1. Ba2MgZr2AgBi4 (Cmc21): ML-r2SCAN+rVV10 (remark: without LO-TO splitting) highest Γ-point phonon frequency 233 cm^-1
2. Ba3Co2O8 (R-3m): ML-r2SCAN+U (remark: without LO-TO splitting) highest Γ-point phonon frequency 799 cm^-1
3. CdSbO2Cl (P2_1/m): ML-r2SCAN (remark: without LO-TO splitting) highest Γ-point phonon frequency 618 cm^-1
4. Cs3KSn4P4 (P6_3mc): ML-r2SCAN+rVV10 (remark: without LO-TO splitting) highest Γ-point phonon frequency 327 cm^-1
5. In2Fe3Te6Os3 (I-4m2): ML-r2SCAN (remark: without LO-TO splitting) highest Γ-point phonon frequency 250 cm^-1
6. Rb3AgO (Pmn2_1): ML-HSEsol (remark: without LO-TO splitting) highest Γ-point phonon frequency 361 cm^-1
7. zirconium trichloride (C2/m): ML-r2SCAN+rVV10 (remark: without LO-TO splitting) highest Γ-point phonon frequency 337 cm^-1
8. BaPt(SO4)2 (P-1): ML-r2SCAN+U (remark: without LO-TO splitting) highest Γ-point phonon frequency 1267 cm^-1
9. Sr2MgSnSe4 (P2/m): ML-r2SCAN+rVV10 (remark: without LO-TO splitting) highest Γ-point phonon frequency 213 cm^-1
10. YAlAu2O2 (C2/m): ML-r2SCAN (remark: without LO-TO splitting) highest Γ-point phonon frequency 686 cm^-1
11. β-copper(I) tetrachloroaluminate: ML-r2SCAN+rVV10 (remark: without LO-TO splitting) highest Γ-point phonon frequency 520 cm^-1
12. Sc2MgRuO6 (R-3): ML-r2SCAN (remark: without LO-TO splitting) highest Γ-point phonon frequency 680 cm^-1
13. CdIn8Si5As4P6 (P-1): ML-r2SCAN+rVV10 (remark: without LO-TO splitting) highest Γ-point phonon frequency 472 cm^-1
14. Ni12Pd3PtRh4 (Amm2): ML-r2SCAN (remark: without LO-TO splitting) highest Γ-point phonon frequency 284 cm^-1
15. GaAsSe4 (I-4): ML-r2SCAN+rVV10 (remark: without LO-TO splitting) highest Γ-point phonon frequency 298 cm^-1
16. SiAsS (P-1): ML-r2SCAN+rVV10 (remark: without LO-TO splitting) highest Γ-point phonon frequency 549 cm^-1
17. CaLaAsTe (R3m): ML-r2SCAN+rVV10 (remark: without LO-TO splitting) highest Γ-point phonon frequency 197 cm^-1
18. Zn2CdGe3Sb6 (I-42d): ML-r2SCAN+rVV10 (remark: without LO-TO splitting) highest Γ-point phonon frequency 235 cm^-1
19. GdLaBr6 (C2): ML-r2SCAN+rVV10 (remark: without LO-TO splitting) highest Γ-point phonon frequency 189 cm^-1
20. zinc hexafluoroantimonate (P-1): ML-r2SCAN+rVV10 (remark: without LO-TO splitting) highest Γ-point phonon frequency 704 cm^-1
21. YScSe3 (R3m): ML-r2SCAN+rVV10 (remark: without LO-TO splitting) highest Γ-point phonon frequency 267 cm^-1
22. MgAlSbSe (R3m): ML-r2SCAN+rVV10 (remark: without LO-TO splitting) highest Γ-point phonon frequency 360 cm^-1
23. copper monotelluride (P6_3mc): ML-r2SCAN+rVV10 (remark: without LO-TO splitting) highest Γ-point phonon frequency 195 cm^-1
24. KZnCl3·2H2O (P-1): ML-r2SCAN+U (remark: without LO-TO splitting) highest Γ-point phonon frequency 3737 cm^-1
25. BaSrZnCu2MoF15 (Pcca): ML-r2SCAN (remark: without LO-TO splitting) highest Γ-point phonon frequency 626 cm^-1
26. Ce3PuS4O4 (Pnnm): ML-r2SCAN+U (remark: without LO-TO splitting) highest Γ-point phonon frequency 522 cm^-1
27. Li2ThP2 (P-3m1): ML-r2SCAN (remark: without LO-TO splitting) highest Γ-point phonon frequency 387 cm^-1
28. Ca2BiTaO6 (R-3): ML-r2SCAN (remark: without LO-TO splitting) highest Γ-point phonon frequency 762 cm^-1
29. Na2InIrS4 (R-3m): ML-r2SCAN+rVV10 (remark: without LO-TO splitting) highest Γ-point phonon frequency 334 cm^-1
30. Sc6Ni2N (P2_1/c): ML-r2SCAN (remark: without LO-TO splitting) highest Γ-point phonon frequency 440 cm^-1
31. Lu2OSeF2 (P6_3/m): ML-r2SCAN (remark: without LO-TO splitting) highest Γ-point phonon frequency 582 cm^-1
32. InAlTe2 (P6_3mc): ML-r2SCAN+rVV10 (remark: without LO-TO splitting) highest Γ-point phonon frequency 392 cm^-1